Surrogate-model predictions

When Be on Hf's site next to P on Hf's site in monoclinic HfO2 is calculated with ML-HSE06, the fixed-charge binding energy (q = -5) is -0.48 eV.

We ran surrogate HSE06 on a nearest-neighbor pair of substitutional phosphorus on the silicon sublattice and substitutional boron on the germanium sublattice in SiGe, ordered as zinc blende (the real alloy is random) and found that its binding energy of the pair in charge state 0 is 0.23 eV.

When As on Si's site next to interstitial vanadium (V, which isn't a vacancy) in 4H-SiC in P63mc is calculated with ML-estimated HSE06 hybrid DFT (remark: shallow levels aren't counted), the E$_{CBM}$ - E(2+/+) is 1.41 eV.

We ran ML-predicted HSE06 on the Te_Si substitutional defect next to Ca substituting for Si in silicon and found that its binding energy (positive if they attract) (Fermi level at the conduction band's bottom) is 1.74 eV.

When the C-on-Al substitution and the Cl interstitial side by side in corundum (Al2O3) is calculated with ML-predicted HSE06, the binding energy when E_F lies at the valence band's top is 0.14 eV.

We ran ML-estimated HSE06 on the Al_Ga-Nb_Ga complex in β-Ga2O3 in C2/m and found that its binding energy for Al_Ga(0) + Nb_Ga(+2) → Al_Ga–Nb_Ga(+2) is 0.04 eV.

We ran surrogate HSE06 on the V_N-V_N pair in wurtzite AlN (remark: shallow levels aren't counted) and found that its +4/+3 level, VBM-referenced is 0.56 eV.

When the nearest-neighbour configuration of Ba on the Zr sublattice and the Fe-on-Zr substitution in m-ZrO2 is calculated with ML-predicted HSE06 (remark: shallow levels aren't counted), the E(+1/0) − E_VBM is 0.7 eV.